# Surrogate-model predictions

ML-hybrid DFT (HSE06) run on La3YbO4Se3 (Amm2, No. 38) finished: low-frequency dielectric constant = 23
ML-r²SCAN and r²SCAN+rVV10 run on LiMg2Al2PTe4 (P21/c) finished: low-frequency dielectric constant = 8
ML-r²SCANh run on BaSiB2PRhS7 (C2/m, No. 12) finished: low-frequency dielectric constant = 10
ML-r²SCAN+U and HSE06 run on Sr2CrZrO6 (P21/c, No. 14) finished: low-frequency dielectric constant = 42
ML-DFT (r2SCAN) run on MgV2O6 (Pmn21) finished: low-frequency dielectric constant = 26
ML-DFT (r2SCAN) run on Pb2Ho2O7 (Fd-3m) finished: low-frequency dielectric constant = 21
ML-r²SCAN and HSE06 run on Sc2MoO5 (P-1, No. 2) finished: low-frequency dielectric constant = 20
ML-PBEsol+U run on AlIn7Ge8As8O48 (P312, No. 149) finished: low-frequency dielectric constant = 12
ML-r²SCANh run on LaGa3(BO3)4 (R32, No. 155) finished: low-frequency dielectric constant = 13
ML-r²SCAN+U and HSE06 run on FeNO4 (Pmn21, No. 31) finished: low-frequency dielectric constant = 8
ML-DFT (r2SCAN) run on Ra2Sn (Pnma) finished: low-frequency dielectric constant = 28
ML-DFT (r2SCAN) run on TaBe3Tl2GeN7 (P-1, No. 2) finished: low-frequency dielectric constant = 17
ML-DFT (r2SCAN) run on C2H8CoMoN2O4 (P21/c, No. 14) finished: low-frequency dielectric constant = 5.5
ML-DFT (PBEsol) run on Sr3AgO13 (P-1, No. 2) finished: low-frequency dielectric constant = 12
ML-HSEsol run on Cs3RbAu4 (Pm-3m, No. 221) finished: low-frequency dielectric constant = 10
ML-DFT (r2SCAN) run on SrSnGeO5 (P21/c, No. 14) finished: low-frequency dielectric constant = 11
ML-r²SCAN and HSE06 run on Cu2Mg(VO4)2 (P1, No. 1) finished: low-frequency dielectric constant = 10
ML-r²SCAN+rVV10 and PBEsol+U run on Rb2PtS2 (Immm, No. 71) finished: low-frequency dielectric constant = 9
ML-r²SCAN+U and HSE06 run on CaMnFe(PO4)3 (Cc, No. 9) finished: low-frequency dielectric constant = 11
ML-r²SCAN+U and HSE06 run on ZnNi4O5 (I4/m) finished: low-frequency dielectric constant = 14
ML-r²SCAN and r²SCAN+rVV10 run on BeZnCr4S8 (P63, No. 173) finished: low-frequency dielectric constant = 11
ML-r²SCANh run on LiCaN (Pnma, No. 62) finished: low-frequency dielectric constant = 13
ML-DFT (r2SCAN) run on VON (I212121, No. 24) finished: low-frequency dielectric constant = 23
ML-DFT (r2SCAN) run on TlGa3P4 (P-43m) finished: low-frequency dielectric constant = 13
ML-r²SCAN and r²SCAN+rVV10 run on HgAsS (P3m1, No. 156) finished: low-frequency dielectric constant = 14
ML-DFT (r2SCAN) run on Ra2SrCa3N4 (P31m, No. 157) finished: low-frequency dielectric constant = 26
ML-r²SCAN+U, with HSE06's ε∞ run on trigonal HfMo2O8 (P-31c, No. 163) finished: low-frequency dielectric constant = 11
ML-r²SCAN+U, with HSE06's ε∞ run on Na4Li2Se2O (Cmcm, No. 63) finished: low-frequency dielectric constant = 9
ML-r²SCAN and r²SCAN+rVV10 run on Ag4PbMg2SnS8 (P-4) finished: low-frequency dielectric constant = 10
ML-DFT (r2SCAN) run on KRbPrTaO5 (P4/nmm, No. 129) finished: low-frequency dielectric constant = 12
ML-r²SCAN+U, with HSE06's ε∞ run on Fe2PdF6 (P42/mnm, No. 136) finished: low-frequency dielectric constant = 6.4
ML-r²SCAN+U+rVV10 run on SbVO5 (Pnma, No. 62) finished: low-frequency dielectric constant = 10